The following values are all machine-learning estimates of the named functional's results, rather than calculations or measurements. Some random noise has been added.

Modelling substitutional Bi on the Si site in the interfacial region of EuSi2 (ThSi2 type)/Si (100) (remark: an idealized interface) with ML-estimated r²SCAN, one finds that the segregation energy per atom (most stable interface position minus a position inside the semiconductor) is -2.00 eV.
The value we adopt for the ML-estimated r²SCAN energy of segregation (dopant at the optimal interface site minus dopant in the semiconductor) of the ZrC/Si (110) interface with the Nb_i defect (remark: an idealized interface) is -2.1 eV.
With exchange and correlation described by ML-estimated r²SCAN, the bulk-to-interface transfer energy (dopant energy at the best interface site minus that in the semiconductor) for interstitial F at the Si (100) face beneath a layer of Ba (bcc) (remark: an idealized interface) is -4.32 eV.
The best-site segregation energy for the Au_i defect at the plane of contact between Cr3Si and Si (110) (remark: an idealized interface), according to ML-estimated r²SCAN, is -1.95 eV.
The segregation energy (negative when the best interface site is more stable than a site inside the semiconductor) for one Zr atom in an interstitial position located at the Ge (100)/Ca5Si3 boundary (remark: an idealized interface), according to ML-estimated r²SCAN, is about -2.18 eV.
The ML-estimated r²SCAN segregation energy (best interface site versus semiconductor bulk, negative values favour pile-up) for In at a site normally held by Si at the interface of amorphous Al0.5Ca0.5O0.91N0.23 on Si3Ge (001) (remark: an idealized interface; a learned potential made the glass) is -0.1 eV.
If you need the segregation energy per dopant atom for substitutional C on the Si site at the boundary between SiGe (100) and a film of LaGe (relaxed from COD 7222537) (remark: an idealized interface), ML-estimated r²SCAN gives about -0.12 eV.
In the case of an interstitial Cr atom at the interface that SiGe (100) forms with amorphous La0.6Sc0.4O1.5 (remark: an idealized interface; a learned potential made the glass), the solute segregation energy (energy with the dopant at its preferred interface site less that with it in the semiconductor) from ML-estimated r²SCAN is -0.6 eV.
Result for the N_i defect at the buried interface of Sc-covered Ge (100) (remark: an idealized interface), ML-estimated r²SCAN level, segregation energy per atom (most stable interface position minus a position inside the semiconductor): -3.4 eV.
For the best-site segregation energy of substitutional Al at the Ti3Pt5/Si (111) interface (remark: an idealized interface), ML-estimated r²SCAN yields -1.6 eV.
Using ML-estimated r²SCAN, we find that the interfacial segregation energy (energy at the preferred interface site, taking the semiconductor interior as zero) for a single vanadium interstitial at the Si (100) face beneath a layer of amorphous Zn0.7Zr0.3O1.3 (remark: an idealized interface; a learned potential made the glass) is 0.1 eV.
ML-estimated r²SCAN bulk-to-interface segregation energy for interstitial C at an interface site in the Ti2Ga3 (relaxed from COD 1522704)/Ge (111) stack (remark: an idealized interface): about -3.26 eV.
For the interfacial dopant segregation energy for a single B interstitial at the boundary between Si (100) and a film of alpha-FeSi2 (remark: an idealized interface), the ML-estimated r²SCAN value is -3.1 eV.
[ML-estimated r²SCAN] The interfacial segregation energy (energy at the preferred interface site, taking the semiconductor interior as zero) for an interstitial Mn atom in the interfacial region of Er/SiGe (100) (remark: an idealized interface) is -1.80 eV.
Q: What is the ML-estimated r²SCAN segregation energy (negative when the best interface site is more stable than a site inside the semiconductor) for the Mo/Ge (111) heterointerface hosting one Hf atom in an interstitial position (remark: an idealized interface)? A: about -3.3 eV.
ML-estimated r²SCAN bulk-to-interface segregation energy for the V/SiGe (110) interface with Se substituting for Si (remark: an idealized interface): -2.7 eV.
